Task: estimate the ML-HSE06 result for hexagonal LuRbTe2 (No. 194).
Answer: electronic part of the relative permittivity (εel) 5.74